Ag₂Ta₃KO₉ (space group Fd3̄m)
functional: ML-r2SCAN
incompressibility: 181 GPa